Task: estimate the ML-r2SCAN result for monoclinic Sr<sub>5</sub>ZnNb<sub>36</sub>O<sub>96</sub> (space group Pm) (T/K = 300).
Answer: isotopically pure lattice thermal conductivity 2.15 W/(m K)